Estimates from a network trained on simulations:

When potassium hydride (KH) (Pm-3m, #221) is calculated with ML-r²SCAN+rVV10, the electron effective mass is 0.51 m_e.
When Fe3As2Pb6WO18 (P2) is calculated with ML-r²SCAN+U, the electron effective mass is 1.69 m_e.
When calcium magnesium selenide (CaMgSe2) (R3m, #160) is calculated with ML-r2SCAN, the electron effective mass is 0.47 m_e.
We ran ML-r2SCAN on ZnAgPO4 (P2_1/c, #14) and found that its electron effective mass is 0.49 m_e.